formula  space group  case  theory  migration barrier [eV]
GeSi  P3112  Ge migration by the vacancy mechanism, path: the easiest  ML-r2SCAN on a learned potential's paths  0.56
CdHg3Se4  P-43m  Hg migration by the vacancy mechanism, charge: 2, path: the easiest  ML-HSE06 on a learned potential's paths  0.86
rhombohedral Ga3CoO6  R-3, #148  oxygen vacancy diffusion, ion charge: -2, path: the easiest  ML-HSE06 on a learned potential's paths  1.30
Si2BCu  I-42d  Cu migration by the vacancy mechanism, path: the easiest  ML-r2SCAN on a learned potential's paths  1.28
hexagonal ZrO  P-62m, #189  oxygen vacancy diffusion, path: the easiest  ML-r2SCAN on a learned potential's paths  3.27
cubic Sr2GdNbO6  Fm-3m, #225  strontium vacancy diffusion, ion charge: 2, path: the easiest  ML-HSE06 on a learned potential's paths  2.14
rhombohedral Sc2C  R-3m, #166  scandium vacancy diffusion, path: the easiest  ML-r2SCAN+rVV10 on a learned potential's paths  1.59
rhombohedral Bi2Te3  R-3m, #166  bismuth vacancy diffusion, ion charge: 3, path: the easiest  ML-HSE06 on a learned potential's paths  1.38